ML estimates

Calculations on CaTh2 (I4/mcm, no. 140) with ML-DFT-r2SCAN yield a shear modulus of 22 GPa.
Calculations on TaCuSn2 (P4/nmm) with ML-DFT-r2SCAN yield a bulk modulus of 122 GPa.